Machine-learning estimates, not calculations

1. Fm-3m TaN(100) on P63/mmc Ti3SiC2(10-12): surrogate r²SCAN+rVV10 work of separation 3.26 J/m²